| Crystal | Theory | Result |
|---|---|---|
| orthorhombic YF3 (010)/cubic InP (100) | ML-r2SCAN+rVV10 with HSE06 band edges | valence band step from InP to YF3 -5.9 eV |
| chalcopyrite AgGaTe2 (110)/tetragonal Ba2SnO4 (001) | ML-r2SCAN+rVV10 with HSE06 band edges | valence band step from Ba2SnO4 to AgGaTe2 1.9 eV |